# Machine-learning estimates

With ML-r2SCAN+rVV10, we obtain for K<sub>3</sub>SbOS<sub>3</sub> (space group R3c) a hole density-of-states effective mass of 6.3 m0.
With ML-DFT-r2SCAN, we obtain for GaMg<sub>2</sub>SbO<sub>6</sub> (space group R3) (T = 300 K) a median group velocity of heat-carrying phonons of 4.18 km/s.
Calculations on the osmium platinum silicide OsPt<sub>15</sub>Si<sub>8</sub> (space group F-43m) with ML-DFT-r2SCAN yield an electronic density of states at the Fermi level N(E<sub>F</sub>) of 0.287 per eV per atom.
With ML-DFT-r2SCAN, we obtain for intermetallic Cu<sub>8</sub>Au<sub>2</sub>Ni (space group P-1) a ρλ product along the least favorable axis of 10.6 ×10⁻¹⁶ Ω m².
With ML-DFT-HSE06, we obtain for Si on V's site in BaV2TeO8 (space group P21/c) (remark: further charges may be stable) a (0/1−) charge transition level below the CBM of 2.70 eV.
Calculations on B<sub>2</sub>InGe (space group P2<sub>1</sub>/m) with ML-DFT-r2SCAN yield a ⟨ε<sub>2</sub>^inter⟩ (800–2500 nm) of 26.5.
With ML-r2SCAN+rVV10, we obtain for BaTeSe<sub>2</sub> (space group P4/mmm) an optical reflectivity R at 633 nm of 82.9 %.
With ML-DFT-r2SCAN, we obtain for Hf<sub>3</sub>MgSi<sub>3</sub>Ru<sub>6</sub>Au (space group P-3) a longitudinal sound velocity v<sub>L</sub> of 5.42 km/s.
With ML-r2SCAN+rVV10 with HSE06 band edges, we obtain for Pm-3m VTc(110) on top of P2<sub>1</sub>/m Bi<sub>2</sub>In<sub>4</sub>S<sub>9</sub>(001) (remark: this method failed a lab check) a Φ<sub>Bp</sub> of 2.00 eV.
With ML-DFT-r2SCAN, we obtain for intermetallic Mg<sub>3</sub>HfAu<sub>4</sub> (space group I4/mmm) a resistivity × MFP along the best axis of 11.0 ×10⁻¹⁶ Ω m².
With ML-DFT-r2SCAN, we obtain for the potassium silver sulfide KAg<sub>3</sub>S<sub>2</sub> (space group C2/m) a ⟨ħω_LO⟩ of 21.0 meV.
With ML-r2SCAN+U, we obtain for the scandium tin oxide Sc<sub>2</sub>SnO<sub>5</sub> (space group Amm2) a net magnetic moment μ of 0.000 μ_B/atom.
Calculations on intermetallic Ti<sub>2</sub>Cu<sub>4</sub>AuAl (space group P4/mmm) with ML-DFT-r2SCAN yield an electronic density of states at the Fermi level N(E<sub>F</sub>) of 0.415 per eV per atom.
With ML-r2SCAN+rVV10 shifted to the HSE06 gap, we obtain for the rubidium bismuth tin sulfide Rb<sub>3</sub>Bi<sub>3</sub>SnS<sub>8</sub> (space group R-3m) an ideal solar cell efficiency for a 0.5 μm thick absorber with direct absorption only of 7.1 %.
Calculations on Cmcm YGe(001) on Pmna PdP2O6(010) with ML-r2SCAN+rVV10 yield a shortest film–substrate distance of 2.14 Å.
Calculations on AgRe<sub>2</sub>Li<sub>2</sub>RbCl<sub>12</sub> (space group P2<sub>1</sub>) with ML-DFT-HSE06 yield a predicted direct band gap of 2.51 eV.